Machine-learning estimates for real and hypothetical materials (not simulated directly)

TaAsSe in Immm, (010) surface by ML-r²SCAN => surface energy 0.46 J/m²
MnCoPtNi in F-43m, (331) surface by ML-r²SCAN => surface energy 2.08 J/m²
C22H18Cr2HgO10 in P-1, (001) surface by ML-r²SCAN => surface energy 0.06 J/m²
KLa2ZrBiTe3 in R3m, (0001) surface by ML-r²SCAN => surface energy 0.37 J/m²
ZnIBr in Ima2, (121) surface by ML-r²SCAN => surface energy 0.15 J/m²
ScCo2Si in Fm-3m, (111) surface by ML-r²SCAN => surface energy 2.06 J/m²
Hf2TaCr3 in P6_3/mmc, (20-23) surface by ML-r²SCAN => surface energy 2.44 J/m²
Sr3O2S in Cc, (101) surface by ML-r²SCAN => surface energy 0.61 J/m²
TaCrCoIr5 in R3m, (11-20) surface by ML-r²SCAN => surface energy 2.76 J/m²
Co3B2 in P4/mbm, (211) surface by ML-r²SCAN => surface energy 2.46 J/m²
VPd9Sb2 in P4/mmm, (102) surface by ML-r²SCAN => surface energy 1.39 J/m²
scandium niobate (ScNbO4) in I4_1/a, (114) surface by ML-r²SCAN => surface energy 1.09 J/m²